Values estimated by a neural network for real and hypothetical materials (not simulated directly):

formula  symmetry  system  method  remark  result
K2W3S4  Pm-3m  (110) surface  ML-r2SCAN  -  surface energy 0.3 J/m²
CuIn3Se5  Fdd2  -  ML-HSE06  -  estimated band gap 1.1 eV
bilayer HgCdSbBr  -  -  ML-r²SCAN+rVV10  this method failed a lab check  work of separation 0.31 J/m²
LaPt2 on CdS(10-10)  -  -  ML-r²SCAN with HSE06 band edges  this method failed a lab check  electron barrier -0.1 eV